# Output of a DFT surrogate (not simulated directly)

With ML-r2SCAN, we obtain for Ba3PdIn3Sn2 (10-10) (space group P-62m) a surface energy of 0.51 J/m2.
Calculations on the (201) surface of Y6RhZn5 (space group Cmmm) with ML-r2SCAN yield a surface energy of 1.23 J/m2.